# Machine-learning estimates

compound & symmetry & system & method & remark & result \\
\hline
SrCuSeF & P4/nmm & (102) surface, from the bulk band edges & ML-HSE & - & IP 4.22 eV \\
Sc4NiPd3 & P4/mmm & - & ML-r²SCAN & - & modulus of elasticity in shear 41.4 GPa \\
Nb5Pd & Cmmm & - & ML-r²SCAN & - & room-temperature resistivity 24.0 μΩ-cm \\
Re3B4 & P-3m1 & - & ML-r²SCAN & - & bulk modulus K 358 GPa \\
junction between Mg0.125Cd0.125Zn0.75O and In0.1875Al0.6875Ga0.125N, strained to GaN (0001) & - & - & ML-HSE06 with spin–orbit coupling & this method failed a lab check & ΔEc (In0.1875Al0.6875Ga0.125N relative to Mg0.125Cd0.125Zn0.75O) 0.76 eV \\
Ti9H8Cl2O & P-1 & - & ML-HSE & - & estimated energy gap 0.00 eV \\
FeAl31Bi16N16 & C2 & - & ML-r²SCAN+rVV10 & - & modulus of elasticity in shear 42.1 GPa \\
InAlAs2(001)/RhO2 interface & - & - & ML-r²SCAN with HSE06 band edges & this method failed a lab check & n-type Schottky barrier height 1.08 eV \\
NbPO5 & Ima2 & - & ML-r²SCAN & without LO-TO splitting & highest-frequency Γ mode without LO–TO splitting 1170 cm^-1 \\
Cd4TeS3 & Pmn21 & (120) surface & ML-r²SCAN & - & surface energy σ 0.34 J/m^2 \\
ordered VCd0.5Hg0.5SCl5 & P-4m2 & - & ML-r²SCAN+U & - & estimated energy gap 1.55 eV \\
a-SiO2/(Sr,Ho)Ox/a-HfO2 (Sr:Ho = 50:50 in the interlayer) & - & - & ML-r²SCAN & a learned potential made the glass; this method failed a lab check; the HfO2 is largely crystalline & Vth change -0.799 V \\
Na(110) on a LaInO3(001) (orthorhombic perovskite type) substrate & - & - & ML-r²SCAN+rVV10 & this method failed a lab check & work of interfacial separation per unit area 1.07 J/m^2 \\
Ge5O(NO4)6 & R-3c & - & ML-r²SCAN+rVV10 & - & ΔEf -0.86 eV/atom \\
Fe4Ni2Pt & P2/m & - & ML-r²SCAN & - & plasma frequency ωp 5.70 eV \\
crystalline TaMnC2 on amorphous ZrO2 & - & - & ML-r²SCAN & a learned potential made the glass & work per unit area to separate the interface without relaxation 1.79 J/m^2 \\